| formula | functional | remark | electron Schottky barrier [eV] |
|---|---|---|---|
| AlN(000-1) with an ErAu overlayer | ML-r²SCAN with HSE06 band edges | this method failed a lab check; 4f levels left out | 2.0 |
| N-terminated diamond(001) with a Ni$_{2}$P overlayer | ML-r²SCAN with HSE06 band edges | this method failed a lab check | 3.2 |
| H-terminated diamond(110) with an Y$_{3}$Ge$_{5}$ overlayer | ML-r²SCAN with HSE06 band edges | this method failed a lab check | 4.5 |
| diamond(110) with a RuO$_{2}$ overlayer | ML-r²SCAN with HSE06 band edges | this method failed a lab check | 3.8 |
| diamond(001) with a TaSi$_{2}$ overlayer | ML-r²SCAN with HSE06 band edges | this method failed a lab check | 4.2 |
| V3Pt on O-terminated diamond(111) | ML-r²SCAN with HSE06 band edges | this method failed a lab check | 3.0 |
| CdSe(000-1) with a HfAl$_{3}$ overlayer | ML-r²SCAN with HSE06 band edges | this method failed a lab check | 0.0 |
| LuSi on AlN(0001) | ML-r²SCAN with HSE06 band edges | this method failed a lab check | 2.2 |